## As1 La1 O1 Zn1 (space group P4/nmm), N incorporated on the O sublattice
ML-r2SCAN with HSE06 band edges results
remark: further charges may be stable
(+/0) CTL above the VBM: 0.0 eV

## Li1 Ra1 Sb1 (space group P6_3/mmc), native Sb interstitial
ML-r2SCAN with HSE06 band edges results
remark: further charges may be stable
(+/0) CTL above the VBM: 0.5 eV